Estimated by a model fitted to DFT

scheelite-type BaWO₄ (001) covered by TiN (001) / estimated r2SCAN+rVV10 (remark: this method failed a lab check: a work of adhesion's change between two substrates) / ideal work of separation: 0.78 J/m2
film of TiN (100) on MgTe (112̄0) / estimated r2SCAN+rVV10 (remark: this method failed a lab check: work of separation) / ideal work of separation: 0.45 J/m2
film of Na (110) on Sr₂PdO₃ (001) / estimated r2SCAN+rVV10 (remark: this method failed a lab check: work of separation) / ideal work of separation: 0.61 J/m2
P42/mnm IrO2(100) on Pm-3m ScPt(110) / estimated r2SCAN+rVV10 / ideal work of separation: 4.8 J/m2
film of YCo₅ (112̄1) on NbB₂ (101̄1) / estimated r2SCAN+rVV10 / ideal work of separation: 3.89 J/m2
film of Fe₃Al₂Si₄ (001) on cubic C (110) / estimated r2SCAN+rVV10 (remark: this method failed a lab check: work of separation) / ideal work of separation: 4.44 J/m2
film of TiGa₃ (001) on TaIr₃ (100) / estimated r2SCAN+rVV10 / ideal work of separation: 6.03 J/m2
film of LaMg₃ (100) on HoTe (100) / estimated r2SCAN+rVV10 / ideal work of separation: 1.21 J/m2
film of SrNbO₃ (010) on Co₂FeAl (100) / estimated r2SCAN+rVV10 / ideal work of separation: 4.1 J/m2
film of LuIr₂ (111) on PdSb₂ (111) / estimated r2SCAN+rVV10 / ideal work of separation: 2.92 J/m2
P-3m1 Ni2In3(10-10) on P42/nmc Nb4O5(101) / estimated r2SCAN+rVV10 / ideal work of separation: 1.97 J/m2
Fm-3m Pb(110) on Im-3m Mo(110) / estimated r2SCAN+rVV10 / ideal work of separation: 2.46 J/m2
Pbcn V2C(110) on Pnnm CaCl2(110) / estimated r2SCAN+rVV10 (remark: this method failed a lab check: work of separation) / ideal work of separation: 0.87 J/m2
film of CoCr₂O₄ (110) on NaBr (110) / estimated r2SCAN+rVV10 / ideal work of separation: 0.73 J/m2
film of HfB₂ (101̄1) on PaAs₂ (001) / estimated r2SCAN+rVV10 / ideal work of separation: 2.24 J/m2
P4/mmm TiAl(101) on Cmmm Ta5B6(010) / estimated r2SCAN+rVV10 / ideal work of separation: 4.93 J/m2
B-terminated aluminium diboride-type ZrB₂ (0001) covered by La (001) / estimated r2SCAN+rVV10 (remark: this method has passed no lab check, and failed one on pairs that react) / ideal work of separation: 4.49 J/m2
film of VB (010) on CsBr (110) / estimated r2SCAN+rVV10 (remark: this method failed a lab check: work of separation) / ideal work of separation: 0.65 J/m2
film of fcc Co (110) on PrHg (110) / estimated r2SCAN+rVV10 / ideal work of separation: 3.08 J/m2
film of KErS₂ (0001) on hexagonal Si₃N₄ (0001) / estimated r2SCAN+rVV10 / ideal work of separation: 0.86 J/m2
film of Ag₂GeS₃ (100) on InN (101̄0) / estimated r2SCAN+rVV10 / ideal work of separation: 0.76 J/m2
film of PrMg₂ (111) on DyH₂ (111) / estimated r2SCAN+rVV10 / ideal work of separation: 1.35 J/m2
Pnma Ni3B(010) on R32 Ni3S2(01-12) / estimated r2SCAN+rVV10 / ideal work of separation: 3.88 J/m2
Pm-3m TmTl(100) on Fm-3m HfN(100) / estimated r2SCAN+rVV10 / ideal work of separation: 2.24 J/m2
R-3m KErTe2(11-20) on P-3m1 Ge2Sb2Te5(0001) / estimated r2SCAN+rVV10 / ideal work of separation: 0.32 J/m2
film of hexagonal NbN (101̄2) on Hf₃Te₂ (001) / estimated r2SCAN+rVV10 / ideal work of separation: 1.65 J/m2
Pm-3m ZrRu(100) on Pnma SrY2O4(001) / estimated r2SCAN+rVV10 (remark: this method failed a lab check: work of separation) / ideal work of separation: 2.06 J/m2
film of NdMg₂ (111) on TiC (100) / estimated r2SCAN+rVV10 / ideal work of separation: 2.19 J/m2
film of Sr₃BiN (110) on SrZn₂P₂ (0001) / estimated r2SCAN+rVV10 / ideal work of separation: 1.17 J/m2
film of Ti₂O (011̄1) on Ti₂AlC (0001) / estimated r2SCAN+rVV10 / ideal work of separation: 3.74 J/m2
film of CoB (110) on Au (100) / estimated r2SCAN+rVV10 / ideal work of separation: 2.88 J/m2
Cmcm Hf3AlN(021) on Pm-3m TmMg(110) / estimated r2SCAN+rVV10 / ideal work of separation: 2.81 J/m2